Estimated by a model fitted to DFT

compound & space group & case & functional & remark & result \\
\hline
alpha-quartz SiO2 & P3221 & Ba on Si's site next to Zn on Si's site & ML-predicted DFT-HSE06 & shallow levels aren't counted & (+2/+1) thermodynamic transition level above the valence band edge 0.42 eV \\
3C-SiC & F-43m & P on Si's site next to interstitial N & surrogate DFT-HSE06 & - & binding energy of the complex for (P$_{\mathrm{Si}}$-N$_{\mathrm{i}}$)$^{+2}$ formed from P$_{\mathrm{Si}}^{+1}$ + N$_{\mathrm{i}}^{+1}$ (positive means attraction) -0.31 eV \\
cuprite (Cu$_2$O) & - & P-for-Cu substitution neighboring a Fe-for-Cu substitution (P$_{\mathrm{Cu}}$–Fe$_{\mathrm{Cu}}$) & estimated DFT-HSE06 & - & binding energy of the complex for neutral pair from neutral constituents (positive means attraction) 0.32 eV \\
Al1 N1 & - & migration of the Mn interstitial, 1+ charge state & estimated DFT-HSE06 & - & migration barrier 2.59 eV \\
wurtzite BeO & No. 186 & interstitial Fe neighboring a La-for-Be substitution (Fe$_{\mathrm{i}}$–La$_{\mathrm{Be}}$) & ML-predicted DFT-HSE06 & shallow levels aren't counted & (+2/+1) thermodynamic transition level below the conduction band edge 4.94 eV \\
wurtzite GaN & P63mc & Ge on Ga's site next to interstitial Be & ML-estimated DFT-HSE06 & shallow levels aren't counted & (+3/+1) thermodynamic transition level above the valence band edge 2.68 eV \\
o-HfO$_2$ & No. 29 & F-for-O substitution neighboring an As-for-O substitution (F$_{\mathrm{O}}$–As$_{\mathrm{O}}$) & surrogate DFT-HSE06 & shallow levels aren't counted & (+4/+2) thermodynamic transition level below the conduction band edge 4.16 eV \\
cubic BAs & F-43m & Mg on B's site next to interstitial Li & estimated DFT-HSE06 & - & binding energy of the complex for Fermi level in the middle of the gap (positive means attraction) 0.84 eV \\
diamond cubic Si & Fd-3m & Ca on Si's site next to Ga on Si's site & ML-estimated DFT-HSE06 & - & binding energy of the complex for Fermi level at the conduction band minimum (positive means attraction) -0.03 eV \\
zircon-type ZrSiO$_4$ & - & migration of the Ga interstitial, 1+ charge state & estimated DFT-r2SCAN & - & migration barrier 0.2 eV \\
beta-Si3N4 & P63/m & vacancy of Si next to interstitial Li & ML-DFT-HSE06 & shallow levels aren't counted & (−1/−2) thermodynamic transition level above the valence band edge 2.04 eV \\
Te1 Zn1 & - & migration of the Ta interstitial, 2+ charge state & ML-DFT-r2SCAN & - & migration barrier 1.54 eV \\
ZnO & P63mc & Sn migration by the vacancy mechanism, wurtzite, on Zn's site, paired with a vacancy of Zn, charge -2 & ML-predicted DFT-HSE06 & - & migration barrier 1.5 eV \\
CuAu-I ordered InGaAs$_2$ & - & Na-for-Ga substitution neighboring a Li-for-In substitution (Na$_{\mathrm{Ga}}$–Li$_{\mathrm{In}}$), alloy with ordered site occupancy & surrogate DFT-HSE06 & - & binding energy of the complex for (Li$_{\mathrm{In}}$-Na$_{\mathrm{Ga}}$)$^{-2}$ formed from Li$_{\mathrm{In}}^{-1}$ + Na$_{\mathrm{Ga}}^{-1}$ (positive means attraction) 0.39 eV \\
hexagonal La$_2$O$_3$ & - & diffusion of O-site As via O vacancies, 1+ charge state & ML-predicted DFT-HSE06 & - & migration barrier 1.93 eV \\
β-Ga$_2$O$_3$ & - & Cu-for-Ga substitution neighboring a Cl-for-O substitution (Cu$_{\mathrm{Ga}}$–Cl$_{\mathrm{O}}$) & estimated DFT-HSE06 & shallow levels aren't counted & (+1/0) thermodynamic transition level above the valence band edge 1.25 eV \\
cubic diamond (C) & - & interstitial Mn neighboring a substitutional P impurity (Mn$_{\mathrm{i}}$–P$_{\mathrm{C}}$) & ML-predicted DFT-HSE06 & shallow levels aren't counted & (+1/0) thermodynamic transition level above the valence band edge 3.16 eV \\
theta-Al$_2$O$_3$ & - & O interstitial neighboring a Ta-for-Al substitution (O$_{\mathrm{i}}$–Ta$_{\mathrm{Al}}$) & surrogate DFT-HSE06 & - & binding energy of the complex for (Ta$_{\mathrm{Al}}$-O$_{\mathrm{i}}$)$^{0}$ formed from Ta$_{\mathrm{Al}}^{+2}$ + O$_{\mathrm{i}}^{-2}$ (positive means attraction) 3.6 eV \\
monoclinic ZrO$_2$ & - & migration of the Ti interstitial, 3+ charge state & estimated DFT-HSE06 & - & migration barrier 2.38 eV \\
bulk 2H-WSe$_2$ & - & migration of the Ru interstitial, 2+ charge state & ML-estimated DFT-HSE06 & - & migration barrier 1.56 eV \\
hexagonal BN & - & migration of the Co interstitial, neutral charge state & estimated DFT-r2SCAN & - & migration barrier 0.16 eV \\
Ga1 In1 O4 Zn1 & No. 10 & Ta-for-Zn substitution neighboring a Sb-for-Zn substitution (Ta$_{\mathrm{Zn}}$–Sb$_{\mathrm{Zn}}$), alloy with ordered site occupancy & ML-estimated DFT-HSE06 & - & binding energy of the complex for (Sb$_{\mathrm{Zn}}$-Ta$_{\mathrm{Zn}}$)$^{+4}$ formed from Sb$_{\mathrm{Zn}}^{+1}$ + Ta$_{\mathrm{Zn}}^{+3}$ (positive means attraction) -0.8 eV \\
Hf1 O4 Zr1 & No. 7 & Ta-for-Hf substitution neighboring antisite O on the Zr sublattice (Ta$_{\mathrm{Hf}}$–O$_{\mathrm{Zr}}$), alloy with ordered site occupancy & ML-estimated DFT-HSE06 & - & binding energy of the complex for (O$_{\mathrm{Zr}}$-Ta$_{\mathrm{Hf}}$)$^{-2}$ formed from O$_{\mathrm{Zr}}^{-3}$ + Ta$_{\mathrm{Hf}}^{+1}$ (positive means attraction) 0.96 eV \\
Mg1 O1 & - & migration of the Fe interstitial, 3+ charge state & ML-DFT-r2SCAN & - & migration barrier 0.99 eV \\
bixbyite In2O3 & Ia-3 & Al on In's site next to As on O's site & ML-DFT-HSE06 & shallow levels aren't counted & (+5/+3) thermodynamic transition level above the valence band edge 1.18 eV \\
rhombohedral YOF & - & migration of the Pd interstitial, 1+ charge state & ML-predicted DFT-r2SCAN & - & migration barrier 1.51 eV \\
rutile GeO$_2$ & - & Si-for-Ge substitution neighboring a Ba-for-Ge substitution (Si$_{\mathrm{Ge}}$–Ba$_{\mathrm{Ge}}$) & ML-estimated DFT-HSE06 & shallow levels aren't counted & (−1/−2) thermodynamic transition level above the valence band edge 1.8 eV \\
Ge & - & interstitial Cl neighboring a substitutional B impurity (Cl$_{\mathrm{i}}$–B$_{\mathrm{Ge}}$) & estimated DFT-HSE06 & - & binding energy of the complex for neutral pair from neutral constituents (positive means attraction) 1.3 eV \\
As1 Ga1 & - & Si-for-Ga substitution neighboring a Li-for-Ga substitution (Si$_{\mathrm{Ga}}$–Li$_{\mathrm{Ga}}$) & estimated DFT-HSE06 & - & binding energy of the complex for neutral pair from neutral constituents (positive means attraction) 1.69 eV \\
rhombohedral perovskite LaAlO$_3$ & - & Ta-for-Al substitution neighboring a F-for-O substitution (Ta$_{\mathrm{Al}}$–F$_{\mathrm{O}}$) & ML-DFT-HSE06 & - & binding energy of the complex for (F$_{\mathrm{O}}$-Ta$_{\mathrm{Al}}$)$^{0}$ formed from F$_{\mathrm{O}}^{+1}$ + Ta$_{\mathrm{Al}}^{0}$ + e⁻ (positive means attraction) 0.39 eV \\
zinc-blende ZnSe & F-43m & Fe on Zn's site next to Sb on Zn's site & ML-DFT-HSE06 & shallow levels aren't counted & (0/−1) thermodynamic transition level above the valence band edge 2.07 eV \\